Surrogate-model predictions for possibly hypothetical materials (not calculations):

With ML-r2SCAN+rVV10 with HSE06 band edges, we obtain for N substituting for Se (N(Se)) in hexagonal La₃CuGeSe₇ in #173 (in the growth that favours it most) (remark: further charges may be stable) a defect formation energy at mid-gap of 2.3 eV.
With ML-r2SCAN with HSE06 band edges, we obtain for I substituting for O (I(O)) in tetragonal AlNb₂O₆ in #136 (in the growth that favours it most) (remark: further charges may be stable) a defect formation energy at mid-gap of 4.1 eV.
With an ML model of the study of a defect (r2SCAN, against HSE06's band edges), we obtain for interstitial H (Hᵢ) in tetragonal Na₂HgGeS₄ in #121 (remark: further charges may be stable) a defect formation energy at mid-gap under the most favorable growth conditions of 0.9 eV.
With ML-r2SCAN with HSE06 band edges, we obtain for Ti substituting for Zn (Ti(Zn)) in rhombohedral ZnS in #160 (in the growth that favours it most) (remark: further charges may be stable) a defect formation energy at mid-gap of 1.1 eV.
Calculations on a Bi-on-Ba antisite defect (Bi(Ba)) in orthorhombic BaBi₂Nb₂O₉ in #36 (in the growth that favours it most) with ML-r2SCAN with HSE06 band edges (remark: further charges may be stable) yield a defect formation energy at mid-gap of -0.9 eV.
With ML-r2SCAN with HSE06 band edges, we obtain for Dy on Sr's site in Sr2BiV3O11 in P-1 (in the growth that favours it most) (remark: further charges may be stable) a defect formation energy at mid-gap of -0.1 eV.
With an ML model of the study of a defect (r2SCAN, against HSE06's band edges), we obtain for Rh on Ge's site in Ag2CdGeS4 in Pna21 (remark: further charges may be stable) a defect formation energy at mid-gap under the most favorable growth conditions of 1.9 eV.
Calculations on interstitial Cl (Clᵢ) in cubic InF₃ in #204 (in the growth that favours it most) with ML-r2SCAN with HSE06 band edges (remark: further charges may be stable) yield a defect formation energy at mid-gap of 2.6 eV.
With ML-r2SCAN with HSE06 band edges, we obtain for an O-on-F antisite defect (O(F)) in hexagonal SrZn(SiO₃)F₂ in #176 (in the growth that favours it most) (remark: further charges may be stable) a defect formation energy at mid-gap of 0.6 eV.
Calculations on a missing F atom (V(F)) in monoclinic KAu₂F₇ in #15 (in the growth that favours it most) with ML-r2SCAN with HSE06 band edges (remark: further charges may be stable) yield a defect formation energy at mid-gap of 1.0 eV.
With ML-r2SCAN with HSE06 band edges, we obtain for Ge substituting for S (Ge(S)) in triclinic C₁₃H₁₄Cl₂N₂O₂RuS in #2 (in the growth that favours it most) (remark: further charges may be stable) a defect formation energy at mid-gap of 2.6 eV.
Calculations on interstitial H (Hᵢ) in monoclinic YSc₃O₆ in #11 with an ML model of the study of a defect (r2SCAN, against HSE06's band edges) (remark: further charges may be stable) yield a defect formation energy at mid-gap under the most favorable growth conditions of 0.5 eV.
Calculations on N substituting for S (N(S)) in monoclinic SrB₂S₄ in #14 (in the growth that favours it most) with ML-r2SCAN with HSE06 band edges (remark: further charges may be stable) yield a defect formation energy at mid-gap of 1.5 eV.
With ML-r2SCAN with HSE06 band edges, we obtain for Ni substituting for Sc (Ni(Sc)) in tetragonal ScAsO₄ in #141 (in the growth that favours it most) (remark: further charges may be stable) a defect formation energy at mid-gap of 1.0 eV.
Calculations on Se vacancy in Ga4Se3S in P-3 (in the growth that favours it most) with ML-r2SCAN+rVV10 with HSE06 band edges (remark: further charges may be stable) yield a defect formation energy at mid-gap of 1.6 eV.
Calculations on O substituting for P (O(P)) in tetragonal ordered In₀.₅Al₀.₅P in #122 (in the growth that favours it most) with ML-r2SCAN with HSE06 band edges (remark: further charges may be stable) yield a defect formation energy at mid-gap of 2.6 eV.